Machine-learning estimates, not calculations

Calculations on Fd-3m HfMo2(110) on F-43m AlSb(110) with surrogate r2SCAN+rVV10 (remark: this method failed a lab check: work of separation) yield a work of interfacial separation of 2.8 J/m^2. Calculations on cubic LaRh₂(111) with a rhombohedral Ni₃C(10-14) overlayer with surrogate r2SCAN+rVV10 yield a work of interfacial separation of 3.3 J/m^2. Calculations on cubic GaAs(111)B with a rhombohedral Pt₂Te₃(0001) overlayer with surrogate r2SCAN+rVV10 (remark: this method failed a lab check: work of separation) yield a work of interfacial separation of 0.4 J/m^2. With surrogate r2SCAN+rVV10, we obtain for hexagonal Lu(0001) with a cubic YH₂(111) overlayer a work of interfacial separation of 2.2 J/m^2. With surrogate r2SCAN+rVV10, we obtain for I23 Bi12GeO20(100) on Fm-3m K2SnCl6(100) a work of interfacial separation of 0.3 J/m^2. With surrogate r2SCAN+rVV10, we obtain for cubic DyH₂(111) with a tetragonal Cr₅B₃(112) overlayer a work of interfacial separation of 3.2 J/m^2. With surrogate r2SCAN+rVV10, we obtain for P-6m2 WN(10-12) on P63/mmc Ta2AlC(0001) a work of interfacial separation of 6 J/m^2. With surrogate r2SCAN+rVV10, we obtain for cubic ScPdSb(100) with a cubic NbRuSb(110) overlayer a work of interfacial separation of 2.1 J/m^2.